Learned estimates of DFT results for materials that may not exist (not simulated directly).

| Formula | Theory | Unrelaxed W$_{sep}$ [J m-2] |
|---|---|---|
| HfTe$_{2}$/1L-InSe contact | ML-r²SCAN+rVV10 | 0.26 |